Zr₇Ba₂O₁₆ (R-3), barium-site thorium, at the chemical potential limit most favorable to the defect; ML-r2SCAN with HSE06 band edges (remark: further charges may be stable); formation energy with Fermi level in mid gap: -2.55 eV